interface between Ni3B and Ge(110)
functional: ML-r2SCAN with HSE06 band edges
remark: this method failed a lab check
n-type barrier height: 0.54 eV

interface between Fe3Si and Si(110), with segregated N
functional: ML-r2SCAN with HSE06 band edges
remark: this method failed a lab check
n-type barrier height: 0.45 eV

LaZn on H-terminated diamond(111)
functional: ML-r2SCAN with HSE06 band edges
remark: this method failed a lab check
n-type barrier height: 3.62 eV

YZn on Ga2AsSb(001)
functional: ML-r2SCAN with HSE06 band edges
remark: this method failed a lab check
n-type barrier height: -0.15 eV

interface between Sc3In and Si(110), with segregated P
functional: ML-r2SCAN with HSE06 band edges
remark: this method failed a lab check
n-type barrier height: 0.31 eV

interface between ScB2 and AlGaN2(0001)
functional: ML-r2SCAN with HSE06 band edges
remark: this method failed a lab check
n-type barrier height: 2.08 eV

interface between YPd3 and 4H-SiC(000-1)
functional: ML-r2SCAN with HSE06 band edges
remark: this method failed a lab check
n-type barrier height: 1.48 eV

Sm on GaP(001)
functional: ML-r2SCAN with HSE06 band edges
remark: this method failed a lab check; 4f levels left out
n-type barrier height: 0.83 eV